| compound | symmetry | method | ε″ (interband, 3 eV) |
|---|---|---|---|
| ZrLaAs2 | P-3m1 | ML-r2SCAN | 11.4 |
| Y5RuGa4 | P4/mmm | ML-r2SCAN | 15.8 |
| La2Ni4ZnSi3 | P-4m2 | ML-r2SCAN | 9.4 |
| Sc3CPS | P-3m1 | ML-r2SCAN | 8.1 |
| SrSnIr3O | P6/mmm | ML-r2SCAN | 8.8 |
| Mn3Ga3Fe4 | R3m | ML-r2SCAN | 13.8 |
| TaPt12Sn3 | P4/mmm | ML-r2SCAN | 22.5 |
| Sc4Mg3In | I4/mmm | ML-r2SCAN | 8.9 |
| La2Pt2GeAl | Ibam | ML-r2SCAN | 10.2 |
| La6CoCuSn2 | I4/mmm | ML-r2SCAN | 14.1 |
| LaSn5 | Immm | ML-r2SCAN | 13.9 |
| Ag2NTe6 | C2/m | ML-r2SCAN+rVV10 | 10.0 |